formula  symmetry  case  functional  remark  ionization potential [eV]
Rb4Sb2S5  Cm  (20-1) facet, from the bulk band edges  ML-r2SCAN+rVV10  -  4.2
tetragonal platinum monosulfide  -  (101) facet, from the bulk band edges  ML-HSE06  -  6.2
PbIn2F4  I4/mmm  (103) facet, from the bulk band edges  ML-r2SCAN+rVV10  -  4.9
TaC6N10  P321  (10-12) facet, from the bulk band edges  ML-r²SCAN  -  5.8
BaSiS3  P2_1/c  (10-1) facet, from the bulk band edges  ML-HSE06  -  5.8
Zn5SrO6  C2/m  (10-1) facet, from the bulk band edges  ML-r²SCAN  -  4.7
Nd3InS6  Pnnm  (100) surface, from the bulk band edges  ML-r²SCAN  4f levels left out  6.1
Ba4MoO6  C2/c  (11-1) facet, from the bulk band edges  ML-HSE06  -  2.1